Formula & Theory & Remark & Result \\
\hline
Ga0.0625Al0.9375Sb/In0.5Al0.375Ga0.125As heterojunction, pseudomorphic on InP(001) & ML-HSE06 with spin–orbit coupling & this method failed a lab check & VBM of Al0.9375Ga0.0625Sb relative to In0.5Al0.375Ga0.125As 0.70 eV \\
Al0.5625Ga0.4375As0.9375Sb0.0625/gallium phosphide heterojunction, pseudomorphic on AlAs(001) & ML-HSE06 with spin–orbit coupling & this method failed a lab check & VBM of Al0.5625Ga0.4375As0.9375Sb0.0625 relative to GaP 0.08 eV \\
Mg0.3125Hg0.6875Se/In0.25Al0.75P0.5Sb0.5 heterojunction, pseudomorphic on Zn0.4375Mg0.5625Se(110) & ML-HSE06 with spin–orbit coupling & this method failed a lab check & VBM of Hg0.6875Mg0.3125Se relative to In0.25Al0.75P0.5Sb0.5 -0.49 eV \\
gallium arsenide/Zn0.5625Mg0.4375S0.75Te0.25 heterojunction, pseudomorphic on GaAs(110) & ML-HSE06 with spin–orbit coupling & this method failed a lab check & VBM of GaAs relative to Zn0.5625Mg0.4375S0.75Te0.25 1.03 eV \\